CuHg2InS4 (Pmn21, orthorhombic), (110) facet by ML-r²SCAN+rVV10 → valence band maximum below the vacuum level 5.4 eV
bilayer SnSe2O8 by ML-r²SCAN+rVV10 (remark: this method failed a lab check) → work of adhesion 0.36 J/m^2
Mg3SnO (Pm-3m), Ni on Mg's site, in the growth that favours it most by ML-r²SCAN with HSE06 band edges (remark: further charges may be stable) → energy of defect formation with the Fermi level at the gap centre 1.5 eV
K2OsF6 (P-3m1, trigonal) by ML-r²SCAN → conduction-band effective mass 30 m_0